Approximate values from a learned model for possibly hypothetical materials (not simulated directly).

ML-r²SCAN run on orthorhombic CuAsS in Pnma, orthorhombic finished: elastic constant (C66) = 22.6 GPa
ML-r²SCAN run on hexagonal Sr2Pt3Cu in P63/mmc, hexagonal finished: interband ε2 (0.5 eV) = 40.7
ML-r²SCAN run on MnNi2In4 in P4/mmm finished: mean sound speed = 2.67 km/s
ML-r²SCAN run on orthorhombic CdHfS3 in Pnma, orthorhombic, at 300 kelvin finished: median speed (heat carriers) = 1.91 km/s